Estimates for ideal, clean interfaces

PdGe(011)/Ge(100) interface / ML-estimated r2SCAN+rVV10 (remark: this method failed a lab check: work of separation) / separation work 1.54 J m⁻²